These calculated values have been blurred a little, so none is exact.

When the C-for-As or C-for-P substitution at the heterointerface of In0.5Al0.5As on (001)-oriented InP (1.43×10¹⁴ per cm²) is treated with approximate r2SCAN, the interfacial segregation energy relative to bulk InP is about -0.25 eV.
The interfacial segregation energy relative to bulk In0.25Ga0.75As obtained with approximate r2SCAN for the Be-for-Ga or Be-for-In substitution at the heterointerface of In0.25Ga0.75As on (001)-oriented GaAs (0.78×10¹⁴ per cm²) is about -0.01 eV.
Estimated interfacial segregation energy relative to bulk Si0.25Ge0.75 for interstitial Br at the Ge/Si0.25Ge0.75(001) interface (0.79×10¹⁴ per cm²) (remark: the alloy is an ordered stand-in) (approximate r2SCAN): about 0.0 eV.
The approximate r2SCAN number for the dopant segregation energy (interface minus Ge bulk) of Se in place of Ge at the interface of GaAs on Ge(110) (1.46×10¹⁴ per cm²) is about -0.32 eV.
The table lists the approximate HSE06 dopant segregation energy (interface minus Ge bulk) for the Si0.5Ge0.5/Ge(001) heterojunction with Br incorporated interstitially at the interface (1.55×10¹⁴ per cm²) (remark: the alloy is an ordered stand-in) as -0.02 eV.
